monoclinic Ti₃V₃WN₈ in #15 by ML-r2SCAN, from the Fermi surface → mean plasma frequency 2.55 eV
monoclinic Ca₂AlGeN in #11, La at the Ca position by ML-r2SCAN with HSE06 band edges (remark: further charges may be stable) → transition level above valence band (+1/0) 0.56 eV
tetragonal MnGa₃ in #139 by ML-r2SCAN → formation energy -0.06 eV per atom
Ti₀.₇₉Nb₀.₁₇Ta₀.₀₄Ox glass by ML-r2SCAN with HSE06's shift (remark: a learned potential made the glass; this method failed a lab check) → predicted Tauc gap 4.03 eV
Pb4Bi2Se7 in R-3m, (22-43) surface by ML-r2SCAN → ionization potential 4.99 eV
GaSb₀.₇₅As₀.₂₅/InP, strained to InAs (001) by ML-HSE06 + spin-orbit coupling (remark: this method failed a lab check) → electron barrier from the first layer into the second -0.14 eV
(101̄1) rhombohedral ZnZrO₃ surface in #148, from the bulk band edges by ML-HSE06 → ionization potential 8.23 eV
NaAg3W2O6 in R3m, neutral O vacancy, O-rich by ML-r2SCAN → formation energy 4.37 eV
rhombohedral SrSn₂As₂(0001) grown on rock-salt NaI(100) by ML-r2SCAN+rVV10 (remark: this method failed a lab check) → work of separation 0.26 J/m²
orthorhombic Bi₂Ac₄O₈(O₂) in #55 by ML-r2SCAN+rVV10 → predicted band gap 0.00 eV
(102) monoclinic MoSiO₅ surface in #4 by ML-RPBE → adsorption energy of OH by RPBE 1.25 eV
Rh2IrSn in F-43m by ML-r2SCAN → predicted band gap 0.00 eV
Nd8MnGa7O24 in P-1 by ML-r2SCAN+U → formation energy -3.01 eV per atom
orthorhombic Tb₉Ce₂ThAs₈N₄ in #38 by ML-r2SCAN, quasi-harmonic to first order → mean linear thermal expansion at 300 K by r2SCAN 9.2 10⁻⁶/K
SrSn₀.₂₅Zr₀.₇₅O₃/Sr₀.₅Ba₀.₅HfO₃, strained to Ba₀.₅Ca₀.₅Zr₀.₂₅Hf₀.₇₅O₃ (001) by an ML model of a dielectric-dependent hybrid + spin-orbit coupling (remark: this method failed a lab check) → electron barrier from the first layer into the second -0.17 eV
trigonal HfSe₂(0001) grown on trigonal Sm₂O₂S(0001) by ML-r2SCAN+rVV10 (remark: this method failed a lab check) → work of separation 0.37 J/m²